amorphous SrO-B2O3-P2O5 (17.6 mol% B2O3 and 13.1 mol% P2O5, balance SrO) was studied in ML-r2SCAN+rVV10 (remark: a learned potential made the glass), where its density equals 3.8 g/cm³.